ML estimates for possibly hypothetical materials (not calculations):

Ca2SiSe4 [Pnma], Mn on Si's site by ML-r2SCAN+rVV10 with HSE06 band edges (remark: further charges may be stable) → (-/0) charge transition level above the VBM 1.41 eV
amorphous As73In24Ti3 oxide by ML-r²SCAN (remark: a learned potential made the glass) → per-atom formation energy -1.97 eV atom⁻¹
Tc in Ir at 400 K by ML-r²SCAN → ΔG_seg (bulk → GB) -0.08 eV
Zn₃MoO₆ [#148] by an ML model of an optimally tuned hybrid with spin-orbit coupling → predicted energy gap 3.58 eV
BaCaBiSbO₆ [#16] by ML-r²SCAN → hole effective mass mp* 1.05 mₑ
SrGa₂GeSiO₈ [#2] by ML-r²SCAN → formation enthalpy -2.48 eV atom⁻¹
Na₆GeO₄(SO₄) [#141], T = 300 K by ML-r²SCAN → lattice thermal conductivity κl in the absence of isotopic disorder 1.77 W m⁻¹ K⁻¹
film of a-Ti₀.₆Y₀.₄O₁.₈ on InAs by ML-r2SCAN with hybrid band edges (remark: a learned potential made the glass; this method failed a lab check) → conduction band offset ΔEc (positive if lower in InAs) 2.46 eV
C₁₂H₁₀Br₂O₆ [#14] by ML-r2SCAN+rVV10 → me* 4.9 mₑ
CaAu2Bi2 [Cmcm], neutral Ca vacancy, Ca-rich by ML-r²SCAN → formation energy 3.04 eV
Cu₃AlO₆ [#69] by ML-r2SCAN+U → predicted energy gap 0.37 eV
GaAl₂Sb₃ [#9], substitutional Ag on the Al site by ML-HSE (remark: further charges may be stable) → (-/0) charge transition level above the VBM 0.10 eV
(100)-oriented K₃SF surface [#62] by ML-r2SCAN+rVV10 → surface energy per unit area 0.38 J m-2
AlCrW₂O₈ [#8] by ML-r2SCAN+U and HSE06 → ε(0) 17.0
Ca(OH)₂(H₂O) homobilayer by ML-r2SCAN+rVV10 (remark: this method failed a lab check) → W_sep 0.580 J m-2
amorphous Se₇₀Ge₂₂As₈ by an ML model of a learned potential → specific mass 3.95 g/cm^3
Sr₃CoAg₄Pd₂ [#156] by ML-r²SCAN → predicted energy gap 0.00 eV
H6C5N6O2 [P1] by ML-r²SCAN → hole effective mass mp* 5.7 mₑ
C₄H₆O₆Zn [#14] by ML-r2SCAN and r2SCAN+rVV10 → ε(0) 5.39
Ca₄Bi₂O(001) covered by LiF(100) by ML-r2SCAN+rVV10 (remark: this method failed a lab check) → ideal work of separation 0.32 J m-2
amorphous Si₀.₈Ta₀.₁₃Hf₀.₀₇O₁.₁₉N₀.₅₈ by ML-r2SCAN with HSE06's shift (remark: a learned potential made the glass; this method failed a lab check) → predicted Tauc bandgap Eg 3.97 eV
K₂TiO₃ [#63], substitutional Pm on the K site, under the most favorable growth conditions for the defect by ML-r2SCAN with HSE06 band edges (remark: further charges may be stable) → ΔHf (EF = E_VBM + Eg/2) -1.71 eV
ZnSr₄Sn [#123] by ML-r²SCAN → formation enthalpy -0.35 eV atom⁻¹
(0001)-oriented H₃₂C₂₅N₃Cl₃O₄ surface [#148] by ML-r2SCAN+rVV10 → surface energy per unit area 0.10 J m-2